In place of calculations or measurements, all entries below give a machine-learned model's estimate of what the named method would yield. Some random noise has been added.

The ML-predicted HSE06 functional places the pairwise binding energy for Pt at an interstitial site paired with As occupying one Ge site at nearest-neighbour distance in germanium (remark: all defects neutral) at 0.4 eV.
In ML-predicted HSE06, the total association energy (energy released when the vacancy and all dopants come together, all species neutral) associated with a cluster of one In and three Al substituted next to a vacancy in silicon is 5.4 eV.
For one Li atom in place of a host Si atom and Ru on the Si sublattice side by side in SiGe (F-43m), we find the ML-predicted HSE06 binding energy (neutral pair relative to its separate neutral parts, positive if bound) to be about 1.06 eV.
With exchange and correlation described by ML-predicted HSE06, the complex binding energy (sum of the two neutral formation energies minus that of the neutral pair) for the nearest-neighbour configuration of Ga at a site normally held by Si and a single B interstitial in SiGe, ordered as zinc blende (the real alloy is random) is 1.1 eV.
Within ML-predicted HSE06, the pair binding energy (energy of the isolated neutral defects minus that of the neutral pair) for O substituting for Si and the Al_i defect in adjacent positions in the silicon lattice comes to 3.65 eV.
Using ML-predicted HSE06, we find that the neutral-state binding energy for SiGe (F-43m) containing the C_i defect and a single B atom replacing Si as nearest neighbours is 2.3 eV.
If you need the binding energy (energy released when two neutral defects form a neutral pair) for silicon containing an interstitial O atom and substitutional Pd on the Si site as nearest neighbours, ML-predicted HSE06 gives 0.4 eV.
Here the binding energy for the nearest-neighbour configuration of Cd occupying one Si site and Au on the Ge sublattice in SiGe (remark: all defects neutral) is given by ML-predicted HSE06 as about 1.14 eV.
In this work, the interstitial detachment energy (cost of moving the added interstitial far from the cluster, all species neutral) for the S_i defect trapped by a vacancy decorated with one Al on adjacent substitutional sites in germanium at the ML-predicted HSE06 level is about 3.9 eV.
[ML-predicted HSE06] The pair binding energy (energy of the isolated neutral defects minus that of the neutral pair) for the nearest-neighbour configuration of the Ta_i defect and substitutional H on the Si site in SiGe, ordered as zinc blende (the real alloy is random) is about 2.4 eV.
Within the ML-predicted HSE06 approximation, the defect-pair binding energy (all species neutral, positive for attraction) for the Sr_Ge substitutional defect as a nearest neighbour of Ru occupying one Ge site in Ge (Fd-3m) takes the value 1.8 eV.
The ML-predicted HSE06 result for the pair binding energy (energy of the isolated neutral defects minus that of the neutral pair) of a single As atom replacing Ge in the first coordination shell of a substitutional Ta atom in Ge (Fd-3m) is 1.10 eV.
The value we adopt for the ML-predicted HSE06 defect-pair binding energy (all species neutral, positive for attraction) of a complex of one Te atom in place of a host Si atom and La substituting for Si at nearest-neighbour separation in Si (Fd-3m) is about 2.6 eV.
When one Hf atom in an interstitial position trapped by a dopant-vacancy complex of composition Mg2V in germanium is treated with ML-predicted HSE06, the capture energy (drop in energy on adding one neutral interstitial to the neutral cluster) is about 2.2 eV.
The ML-predicted HSE06 prediction for the binding energy (neutral pair relative to its separate neutral parts, positive if bound) of the nearest-neighbour configuration of the C_Ge substitutional defect and Ni at an interstitial site in SiGe is 0.3 eV.
System: one Hf atom in place of a host Ge atom paired with C substituting for Ge at nearest-neighbour distance in SiGe (F-43m); functional: ML-predicted HSE06; neutral binding energy (referenced to the two isolated neutral defects, positive if pairing is favoured): 0.0 eV.
Density functional theory with ML-predicted HSE06 puts the attachment energy (one extra neutral interstitial joining a neutral cluster, positive if bound) for an interstitial vanadium atom attached to a vacant site bordered by three C in substitutional positions in Ge (Fd-3m) at about 5.10 eV.
